{"formula": "BiGaTe", "sg": "P-3m1", "case": "(01-11) surface", "xc": "ML-RPBE", "Ead of N using RPBE [eV]": 1.28}
{"formula": "Ga₂P₄SnZn (100)", "sg": "I4̄, tetragonal", "xc": "ML-RPBE", "Ead of C using RPBE [eV]": 3.20}
{"formula": "S₄SnY₆ (100)", "sg": "Cmcm, orthorhombic", "xc": "an ML model of the study of adsorption in HSE06+D4 (starting from r²SCAN's structures)", "hydrogen adsorption energy E_ads at the HSE06-D4 level [eV]": -1.30}
{"formula": "NiGa2SiN4", "sg": "C2/c", "case": "(110) surface", "xc": "an ML model of the study of adsorption in HSE06 (starting from r²SCAN's structures)", "hybrid-DFT (HSE06) adsorption energy for *S [eV]": -0.33}